Estimates from a network trained on simulations for known or invented materials (not calculations).

compound  space group  method  electron effective mass [m_e]
KBa2LaF8  I-4m2  ML-r2SCAN meta-GGA  25
RbNaMgBr2Cl2  P21/c  ML-r2SCAN meta-GGA  0.4